Estimates for ideal, clean interfaces

We ran ML-estimated r²SCAN+rVV10 on BaSiN2 (010) on LaTaO4 (100) and found that its work of separation (WoS) is 0.84 J m-2.